# Estimates from a network trained on simulations (not calculations)

We ran ML-r²SCAN on AgCu3 (R-3m, no. 166) and found that its reflectivity for light of wavelength 450 nm is 59.2 %.
When AsLaPRu2 (I4mm, no. 107) is calculated with ML-r²SCAN, the reflectivity for light of wavelength 450 nm is 43.2 %.
When Mg7O12Y (Im-3, no. 204) is calculated with ML-r²SCAN+U, the reflectivity for light of wavelength 450 nm is 6.1 %.
We ran ML-r²SCAN on Al2As5Sb5Zr8 (P4/m, no. 83) and found that its reflectivity for light of wavelength 450 nm is 49.0 %.
When Ag3Cu2Sb5 (Cmcm, no. 63) is calculated with ML-r²SCAN+rVV10, the reflectivity for light of wavelength 450 nm is 64.9 %.
When AlGeSb2 (P2_1/m, no. 11) is calculated with ML-r²SCAN, the reflectivity for light of wavelength 450 nm is 44.1 %.
We ran ML-r²SCAN on InMgV (F-43m, no. 216) and found that its reflectivity for light of wavelength 450 nm is 52.4 %.
We ran ML-r²SCAN on AsCa5Ga5 (P-6m2, no. 187) and found that its reflectivity for light of wavelength 450 nm is 52.5 %.
We ran ML-r²SCAN on Nb2Pd3Zr3 (Pmmm, no. 47) and found that its reflectivity for light of wavelength 450 nm is 51.6 %.
We ran ML-r²SCAN on Ti2Zn3 (Cmcm) and found that its reflectivity for light of wavelength 450 nm is 45.4 %.
When Ca2PPt2 (C2/c, no. 15) is calculated with ML-r²SCAN, the reflectivity for light of wavelength 450 nm is 39.3 %.
We ran ML-r²SCAN on Sc5Ni4Ga (P4/mmm) and found that its reflectivity for light of wavelength 450 nm is 40.7 %.
We ran ML-r²SCAN on MnNb5O2Y2 (P4/mbm, no. 127) and found that its reflectivity for light of wavelength 450 nm is 51.8 %.
We ran ML-r²SCAN on Y2Co2Ag (P4/mbm) and found that its reflectivity for light of wavelength 450 nm is 53.8 %.
When Fe3Mn4Pd2Pt14Sn28Zn21 (I4/mmm, no. 139) is calculated with ML-r²SCAN, the reflectivity for light of wavelength 450 nm is 57.3 %.
When BaNiSc (C2/m, no. 12) is calculated with ML-r²SCAN, the reflectivity for light of wavelength 450 nm is 46.5 %.